formula  symmetry  case  functional  ΔE<sub>f</sub> [eV]
LiAg  P4/mmm, no. 123  neutral silver monovacancy (VAg), Ag-rich  ML-r2SCAN meta-GGA  0.66
Mo2Rh4Pt3  C2/m  neutral Mo vacancy, Mo-rich  ML-r2SCAN meta-GGA  2.39
TiZr<sub>3</sub>N<sub>4</sub>  Pm-3m, no. 221  neutral titanium monovacancy (VTi), Ti-rich  ML-r2SCAN meta-GGA  2.36
BeGaAsS  R3m, no. 160  neutral arsenic monovacancy (VAs), As-rich  ML-r2SCAN+rVV10  3.36
indium fluoride  Pm-3m, no. 221  neutral indium monovacancy (VIn), In-rich  ML-r2SCAN meta-GGA  14.51
GdSiBi  P-6m2  neutral Bi vacancy, Bi-rich  ML-r2SCAN meta-GGA  0.65
AgSnAsSe3  P21/m  neutral As vacancy, As-rich  ML-r2SCAN+rVV10  0.85
ZnCr<sub>2</sub>Se<sub>4</sub>  Fd-3m, no. 227  neutral selenium monovacancy (VSe), Se-rich  ML-r2SCAN+rVV10  3.22